Estimated by a model fitted to DFT

Q: What does ML-HSE06 give for the K interstitial adjacent to La substituting for Hf in monoclinic HfO2 (remark: shallow levels aren't counted)?
A: The transition level above valence band (+1/0) is 0.59 eV.